Estimates from a network trained on simulations for possibly hypothetical materials (not calculations):

Calculations on Ca1 Cu1 Ga1 (P4/nmm) with ML-r2SCAN yield a reflectance at a wavelength of 633 nm of 69 %.